Surrogate-model predictions

ML-estimated r2SCAN+rVV10 gives bcc Mo(100) on a C15 LuIr<sub>2</sub>(111) substrate a work per unit area to separate the interface into two free surfaces of 4.8 J m⁻².
ML-estimated r2SCAN+rVV10 gives rhombohedral Ge<sub>4</sub>As<sub>2</sub>Te<sub>7</sub>(0001) on a cubic CsF(100) substrate a work per unit area to separate the interface into two free surfaces of 0.2 J m⁻².
ML-estimated r2SCAN+rVV10 predicts that R-3c Ni3C(10-14) on Pm-3m ZrIr3(110) has a work per unit area to separate the interface into two free surfaces of 4.6 J m⁻².
ML-estimated r2SCAN+rVV10 gives trigonal ZrS<sub>2</sub>(0001) on an orthorhombic ScAlN<sub>2</sub>(010) [wurtzite (10-10)] substrate a work per unit area to separate the interface into two free surfaces of 0.9 J m⁻².
ML-estimated r2SCAN+rVV10 gives rhombohedral SrSn<sub>2</sub>As<sub>2</sub>(0001) on a hexagonal WN(0001) substrate a work per unit area to separate the interface into two free surfaces of 1.8 J m⁻².
ML-estimated r2SCAN+rVV10 gives Na(110) in contact with FeB-type ZrSi(210) (remark: this method has passed no lab check, and failed one on pairs that react) a reversible work per unit area to separate the interface into two free surfaces of 1.1 J m⁻².
ML-estimated r2SCAN+rVV10 gives cubic CoSi<sub>2</sub>(110) on a trigonal CuScS<sub>2</sub>(11-20) substrate (remark: this method failed a lab check: work of separation) a work per unit area to separate the interface into two free surfaces of 1.5 J m⁻².
ML-estimated r2SCAN+rVV10 predicts that fcc Pt(110) on a cubic GeTe(110) substrate (remark: this method failed a lab check: work of separation) has a work per unit area to separate the interface into two free surfaces of 3 J m⁻².
ML-estimated r2SCAN+rVV10 gives hexagonal Hf<sub>5</sub>Ge<sub>3</sub>(10-11) on a fcc Al(110) substrate a work per unit area to separate the interface into two free surfaces of 2.8 J m⁻².
ML-estimated r2SCAN+rVV10 gives Fm-3m Al(111) on P-6m2 ZrTe(10-11) a work per unit area to separate the interface into two free surfaces of 2.1 J m⁻².
ML-estimated r2SCAN+rVV10 gives cubic Mo<sub>3</sub>Ga(110) on a monoclinic Nb<sub>2</sub>Se<sub>3</sub>(10-1) substrate a work per unit area to separate the interface into two free surfaces of 2.3 J m⁻².
ML-estimated r2SCAN+rVV10 predicts that monoclinic TaSe<sub>3</sub>(001) on an antifluorite Na<sub>2</sub>O(111) substrate (remark: this method failed a lab check: work of separation) has a work per unit area to separate the interface into two free surfaces of 0.5 J m⁻².